Properties predicted by machine learning for possibly hypothetical materials (not simulated directly)

Compound, Space group, Case, Method, Result
tetragonal Y7Sc9GeO22, "P4/nmm, no. 129", (102)-oriented surface, ML-RPBE, energy of hydrogen adsorption with the revised Perdew–Burke–Ernzerhof (RPBE) functional -0.67 eV
orthorhombic PtTaSi, "Pnma, no. 62", (101)-oriented surface, ML-RPBE, adsorption energy of COOH calculated with the RPBE functional -1.39 eV
WMoCo2As2, Pmn21, (031) surface, ML-RPBE, energy of nitrogen adsorption with the revised Perdew–Burke–Ernzerhof (RPBE) functional -0.90 eV
orthorhombic Sr2Rh4Ga3, "Cmce, no. 64", (021)-oriented surface, ML-r²SCAN, r2SCAN-calculated oxygen adsorption energy ΔE_O -0.81 eV
tetragonal Y5Nb2SiTe7, "P4mm, no. 99", (110)-oriented surface, ML-RPBE, energy of sulfur adsorption with the revised Perdew–Burke–Ernzerhof (RPBE) functional -2.05 eV
triclinic Li3InSn9Pt4, "P-1, no. 2", (12-1)-oriented surface, an ML model of the study of adsorption in HSE06+D4 (starting from r2SCAN's structures), ΔE_ads(COOH) at the HSE06-D4 level -1.12 eV
trigonal SrMg3Te4, "P3m1, no. 156", (0001)-oriented surface, an ML model of the study of adsorption in HSE06+D4 (starting from r2SCAN's structures), adsorption energy ΔE_F calculated with HSE06+D4 0.16 eV
BaGa2Te2Se2, Cccm, (011) surface, an ML model of the study of adsorption in HSE06+D4 (starting from r2SCAN+rVV10's structures), adsorption energy ΔE_S calculated with HSE06+D4 -0.13 eV
monoclinic In2CrTe3, "P21/m, no. 11", (100)-oriented surface, an ML model of the study of adsorption in HSE06 (starting from r2SCAN+rVV10's structures), HSE06 ΔE_ads(S) 0.35 eV
triclinic Y13HfSb7Se7, "P-1, no. 2", (110)-oriented surface, ML-RPBE, energy of hydrogen adsorption with the revised Perdew–Burke–Ernzerhof (RPBE) functional -0.27 eV
orthorhombic IrTe4, "Pmna, no. 53", (010)-oriented surface, ML-r²SCAN, r2SCAN-calculated fluorine adsorption energy ΔE_F 0.49 eV
Ag2B2Se3S, C2, (021) surface, an ML model of the study of adsorption in HSE06 (starting from r2SCAN's structures), HSE06 ΔE_ads(O) 1.08 eV